# Machine-learning estimates for materials that may not exist

When cubic MgCr₈Fe₁₆Ge₇ (Fm3̄m) is calculated with ML-PBEsol, the shear modulus is 114 GPa.